Machine-learning estimates for materials that may not exist (not simulated directly):

compound  space group  method  universal anisotropy index
GaRhYBa  R3m, no. 160  ML-r2SCAN+rVV10  4.3